Task: estimate the ML-HSE06+SOC result for the Ga₀.₄₃₇₅In₀.₅₆₂₅As–In₀.₇₅Ga₀.₂₅As₀.₇₅Sb₀.₂₅ heterointerface, pseudomorphic on GaSb(001) (remark: this method failed a lab check).
Answer: hole barrier from the first layer into the second -0.1 eV

Task: estimate the ML-r2SCAN with HSE06 band edges result for a PdSb contact to α-Ga₂O₃(0001) (remark: this method failed a lab check).
Answer: electron barrier 1.9 eV

Q: What does ML-HSE06 give for the sodium neptunium oxide Na₆NpO₆ (R3̄, rhombohedral)?
A: The estimated band gap is 4.1 eV.

Task: estimate the ML-r2SCAN+D3 result for non-crystalline Ga₉Ge₁₈As₂₈Te₄₅ (at.%) (remark: a learned potential made the glass).
Answer: formation energy 0.0 eV/atom

Q: What does ML-HSE06+SOC give for the ZnSe–GaP₀.₁₈₇₅As₀.₈₁₂₅ heterointerface, pseudomorphic on GaAs(110) (remark: this method failed a lab check)?
A: The electron barrier from the first layer into the second is 0.0 eV.

Task: estimate the ML model of a dielectric-dependent hybrid+SOC result for the Ba₀.₅Sr₀.₅Hf₀.₅Sn₀.₅O₃–AgNb₀.₅Ta₀.₅O₃ heterointerface, pseudomorphic on SrTiO₃(001) (remark: this method failed a lab check).
Answer: electron barrier from the first layer into the second -3.0 eV

Q: What does ML-r2SCAN+U give for Ba₃₂Te₂S₁₅O₁₅ (P1, triclinic)?
A: The bulk modulus is 48 GPa.

Q: What does ML-r²SCAN give for MoY3Zn2 (P4/mmm)?
A: The shear modulus is 36 GPa.

Task: estimate the ML-r²SCAN result for the magnesium iron hydride Mg₃Fe₂H₁₄ (P4̄, tetragonal).
Answer: electronic permittivity 4.5

Task: estimate the ML-r2SCAN+rVV10 result for Os(0001) deposited on rutile-structured MgF₂(100) (remark: this method failed a lab check).
Answer: work of separation 0.4 J/m²

Q: What does ML-r2SCAN+rVV10 give for Ce₈SiNi₆Sn₃Rh₂ (Cm, monoclinic)?
A: The shear modulus is 32 GPa.

Q: What does ML-r²SCAN give for the intermetallic Ba₃Pt₄Bi₄ (011̄) surface (P1̄, triclinic)?
A: The work function is 3.4 eV.

Task: estimate the ML-r2SCAN+rVV10 result for the hafnium nitride Hf₂₃N₂₄ (R3̄m, rhombohedral).
Answer: energy of formation -2.0 eV/atom

Q: What does ML-PBEsol give for Pt3Si2 (R-3m)?
A: The phonon-limited resistivity at 300 K is 9 μΩ cm.

Q: What does ML-r2SCAN with HSE06 band edges give for Li on the Mg site in MgSeO₄ (Pnma, orthorhombic) (remark: further charges may be stable)?
A: The transition level above valence band (0/-1) is 1.7 eV.

Task: estimate the ML-r2SCAN+rVV10 with HSE06 band edges result for a BiOCl(001)/ZnO(101̄0) stack.
Answer: valence offset (film less substrate) -1.6 eV

Q: What does ML-HSE06 give for the (101̄4) surface of thallium yttrium neptunium sulfide Tl₃Y₃NpS₈ (R3̄m, rhombohedral) (from the bulk band edges)?
A: The ionization energy is 5.2 eV.

Q: What does ML-r2SCAN+rVV10 give for Ge₇MnSe₁₆ (I4̄, tetragonal)?
A: The energy of formation is -0.2 eV/atom.

Q: What does ML-r2SCAN+rVV10 give for La3InS (Pnma)?
A: The energy of formation is -1.2 eV/atom.

Task: estimate the ML-r2SCAN+rVV10 with HSE06 band edges result for Tl(0001) deposited on β-YF3-structured YF₃(111).
Answer: electron barrier 3.7 eV

Task: estimate the ML-r²SCAN result for Sc21Te6Ir4Pd2 (Imm2).
Answer: shear modulus 41 GPa

Task: estimate the ML-r²SCAN result for the Al₂Zn₄AgLiO₈ (001) surface (Pm, monoclinic).
Answer: surface energy 0.9 J/m2

Task: estimate the ML-r²SCAN result for the (010) surface of LiCaAlN2 (P21/c).
Answer: ionization energy 3.3 eV

Q: What does ML-HSE06 give for HgGaZnAlSe₄S (P1, triclinic)?
A: The electronic permittivity is 6.3.